Machine-learning estimates, not calculations

Fd-3m YRh2(110) on Fm-3m ScB12(100)
functional: ML-r²SCAN+rVV10
work of separation: 4 J m-2

Cu3Al(021)/BaHfN2(001) junction
functional: ML-r²SCAN+rVV10
remark: this method failed a lab check: work of separation
work of separation: 1.5 J m-2

W5Si3(110)/WN(0001) junction
functional: ML-r²SCAN+rVV10
work of separation: 6 J m-2

W5Si3(110)/trigonal SiO2(10-11) junction
functional: ML-r²SCAN+rVV10
remark: this method failed a lab check: work of separation
work of separation: 2.7 J m-2

bcc W(100)/ThGe(100) junction
functional: ML-r²SCAN+rVV10
work of separation: 4.6 J m-2

ScAl3(110)/Co2MnSi(110) junction
functional: ML-r²SCAN+rVV10
work of separation: 3.6 J m-2

AgGaS2(101)/CdF2(111) junction
functional: ML-r²SCAN+rVV10
work of separation: 0.7 J m-2

LaRu2(110)/Zr(0001) junction
functional: ML-r²SCAN+rVV10
work of separation: 4.2 J m-2

interface between Pd(111) and Bi2O3(−101)
functional: ML-r²SCAN+rVV10
remark: this method failed a lab check: a work of adhesion's change between two substrates
work of separation: 1.2 J m-2

FeNi3(100)/Fe2O3(10-11) junction
functional: ML-r²SCAN+rVV10
remark: this method failed a lab check: work of separation
work of separation: 2.3 J m-2

YAg(110)/ZrGe(001) junction
functional: ML-r²SCAN+rVV10
work of separation: 2.2 J m-2

Na(110)/CoSi(100) junction
functional: ML-r²SCAN+rVV10
work of separation: 1.4 J m-2

Pt2Si(100)/rhombohedral BaTiO3(11-20) junction
functional: ML-r²SCAN+rVV10
remark: this method failed a lab check: work of separation
work of separation: 1.3 J m-2

P-3m1 BaMg2As2(0001) on Pnma GeSe(100)
functional: ML-r²SCAN+rVV10
work of separation: 0.6 J m-2

Nb3Au(100)/TmMg(100) junction
functional: ML-r²SCAN+rVV10
work of separation: 3.4 J m-2

NdTe(100)/NiB(010) junction
functional: ML-r²SCAN+rVV10
work of separation: 1.8 J m-2

Fm-3m LaH2(110) on Pm-3m SrTl(110)
functional: ML-r²SCAN+rVV10
work of separation: 1.2 J m-2

R3m GeTe(11-20) on Pm-3m CsAu(110)
functional: ML-r²SCAN+rVV10
work of separation: 0.6 J m-2

Im-3m Nb(111) on P63/mcm Hf5Si3(0001)
functional: ML-r²SCAN+rVV10
work of separation: 4.9 J m-2

LaZn5(0001)/Ti5Al2C3(0001) junction
functional: ML-r²SCAN+rVV10
work of separation: 4.1 J m-2

Cu3Au(111)/BaI2(001) junction
functional: ML-r²SCAN+rVV10
remark: this method failed a lab check: work of separation
work of separation: 0.7 J m-2

Pm-3m TbMg(100) on Fm-3m K2O(110)
functional: ML-r²SCAN+rVV10
remark: this method failed a lab check: work of separation
work of separation: 1.4 J m-2

MgIn2S4(100)/CaMnO3(010) junction
functional: ML-r²SCAN+rVV10
work of separation: 1.5 J m-2

BaPd(010)/RuSi(110) junction
functional: ML-r²SCAN+rVV10
remark: this method failed a lab check: work of separation
work of separation: 2 J m-2